{"compound": "Sr3Cu2", "space_group": "P4_2/mnm", "method": "ML-r2SCAN", "lowest plasmon energy [eV]": 6.9}
{"compound": "TmAsO4", "space_group": "I4_1/amd", "method": "ML-r2SCAN", "phonon free energy Fph(100 K) [meV per atom]": 71.6}